| Crystal | Symmetry | Theory | Plasma energy [eV] |
|---|---|---|---|
| Ti7Mg24Gd | C2/c, monoclinic | ML-DFT (r2SCAN) | 2.02 |
| Rh4ZnYSi2 | Amm2, orthorhombic | ML-DFT (r2SCAN) | 3.63 |